## NaTa0.5Nb0.5O3/yttrium indium oxide heterojunction, coherently strained to (001)-oriented Ba0.5Pb0.5SnO3
an ML model of a dielectric-dependent hybrid + SOC results
remark: this method failed a lab check
electron barrier from the first layer into the second: 1.24 eV

## Cd0.625Mg0.375S0.75Te0.25/magnesium selenide heterojunction, coherently strained to (001)-oriented AlAs0.375Sb0.625
ML-HSE06 + SOC results
remark: this method failed a lab check
electron barrier from the first layer into the second: 0.77 eV

## Fm-3m ScSe(100) on P63mc BeO(10-10)
ML-r²SCAN+rVV10 with HSE06 band edges results
remark: this method failed a lab check
electron barrier: 4.17 eV

## Ge2OF2 (C2/m), (10-1) surface, from the bulk band edges
ML-HSE06 results
ionization potential: 6.17 eV

## amorphous Si81Al19 oxynitride with 37% N
ML-HSE06 results
remark: a learned potential made the glass
estimated gap with tail states: 4.71 eV

## C3H3IO2 (Cmce)
ML-HSE06 results
estimated band gap: 3.64 eV

## Ca4Pu3Se (Cmmm)
ML-LDA results
formation energy: -0.39 eV per atom

## Ge2MoO7 (#14)
ML-r²SCAN+rVV10 results
estimated band gap: 2.49 eV

## amorphous In74Al14Ga12 oxide
ML-r2SCAN results
remark: a learned potential made the glass
static dielectric constant: 14.7

## monolayer PtS2 on TaN(100)
ML-r²SCAN+rVV10 with HSE06 band edges results
remark: this method failed a lab check
electron barrier: 1.13 eV

## amorphous Zr0.72Ca0.2B0.05P0.03 alloy
ML-r2SCAN results
remark: a learned potential made the glass; the modulus is about 15% above a fully relaxed glass's
Young's modulus: 49.5 GPa

## K2Be2Si3O9 (#14)
ML-r²SCAN+U results
formation energy: -2.96 eV per atom

## amorphous Co72Ni17Cu5Si6
ML-r2SCAN results
remark: a learned potential made the glass
formation energy: 0.06 eV/atom

## Th3MnCN (#156), (11-20) face
ML-RPBE results
adsorption energy of N by RPBE: -2.05 eV

## LaSe3 (2L)
ML-r²SCAN+rVV10 results
remark: this method failed a lab check
work of separation: 0.343 J/m²

## LiMgCuAl (F-43m)
ML-PBEsol results
estimated band gap: 0.00 eV

## palladium (111)/yttrium orthosilicate (−111) (X2 oxyorthosilicate structure) interface
ML-r²SCAN+rVV10 results
remark: this method failed a lab check
work of separation: 1.20 J/m²

## In0.25Ga0.75As0.25Sb0.75/InAs on InAs0.8125Sb0.1875(001)
ML-HSE06 + SOC results
remark: this method failed a lab check
electron barrier from the first layer into the second: -0.50 eV

## AlAs0.5Sb0.5/Si0.0625Ge0.9375 heterojunction, coherently strained to (110)-oriented GaAs
ML-HSE06 + SOC results
remark: this method failed a lab check
electron barrier from the first layer into the second: 0.27 eV

## a-La0.62Ta0.33Al0.05O1.83
ML-r²SCAN+rVV10 results
remark: a learned potential made the glass
Young's modulus: 86 GPa

## Ni2CuCa (Pmmn)
ML-r2SCAN results
plasma frequency: 3.72 eV

## LiTi2TlPd2O7 (#115)
ML-r2SCAN results
shear modulus: 41.2 GPa

## Y3Ag2 (R-3)
ML-LDA results
estimated band gap: 0.00 eV

## La2Ag3Au (#25), (1 1 1) face
ML-r2SCAN results
surface energy: 0.85 J/m²